Values estimated by a neural network for possibly hypothetical materials (not first-principles results):

According to ML-r2SCAN+rVV10 on a learned potential's paths, B vacancy hopping in lanthanum orthoborate (space group P21/m, no. 11) (ion charge: 2, path: the easiest) has a migration barrier Em of 1.49 eV.
At the ML-r2SCAN+rVV10 level, Sb (0001) bonded to HfSiO4 (100) (remark: this method failed a lab check) shows a work of separation of 0.35 J/m².
According to ML-r2SCAN+rVV10, amorphous Zn10Te70S20 (remark: a learned potential made the glass) has a material density of 5.18 g/cm³.
At the ML-r²SCAN level, Ti4Zn2Si3Ni3Pd6 (space group Amm2) shows an estimated E_gap of 0.00 eV.
According to ML-r2SCAN with HSE06 band edges, a ScIr/GaN (0001) Schottky contact (remark: this method failed a lab check) has a ΦBn of 0.64 eV.
At the ML-r²SCAN level, Bi3Cu11Ni2Y2Zn4 (space group Pm, no. 6) shows an estimated E_gap of 0.00 eV.
According to ML-r2SCAN+rVV10, Cs3BiSe4 (space group Pnma) has an estimated E_gap of 1.44 eV.
At the ML-DD-RSH-CAM level, an O vacancy defect in FMgO3Ta (space group P-1, no. 2) (remark: further charges may be stable) shows a (0/-) CTL above the VBM of 6.98 eV.